# Values estimated by a neural network for real and hypothetical materials

compound, symmetry, case, theory, remark, transition level ε(0/-1) measured from the VBM [eV]
2H delafossite silver aluminate, -, Zn substitutional on O (Zn_O), ML-HSE06, further charges may be stable, 2.69
Si2SeS3, #8, P substitutional on Si (P_Si), ML-HSE06, further charges may be stable, 2.25
Y3Al5O12 (YAG), #230, Pd substitutional on Al (Pd_Al), ML-DD-RSH-CAM, further charges may be stable, 5.12
BaAgSeF, #129, N substitutional on Se (N_Se), ML-r²SCAN with HSE06 band edges, further charges may be stable, 1.21
RbHfF5, #64, W substitutional on Hf (W_Hf), ML-DD-RSH-CAM, further charges may be stable, 9.12
Ca2Mg2GeSi, #99, Ag substitutional on Mg (Ag_Mg), ML-r²SCAN with HSE06 band edges, further charges may be stable, 0.00
SrZrV2O8, I-4m2, V on Zr's site, ML-DD-RSH-CAM, further charges may be stable, 2.29
Cu2CdSiTeSe3, #8, In substitutional on Cd (In_Cd), ML-r²SCAN with HSE06 band edges, further charges may be stable, 1.31